Surrogate-model predictions

compound & theory & remark & interface separation energy [J/m^2] \\
\hline
Ca(110)/Co2B(101) & ML-estimated r2SCAN+rVV10 & - & 2.7 \\
ZnSnO3(11-20)/SiGe(110) & ML-estimated r2SCAN+rVV10 & - & 2.6 \\
Al(111)/VTc(111) & ML-estimated r2SCAN+rVV10 & - & 4.7 \\
CuTe(001)/ZnSiN2(120) & ML-estimated r2SCAN+rVV10 & this method failed a lab check: work of separation & 0.4 \\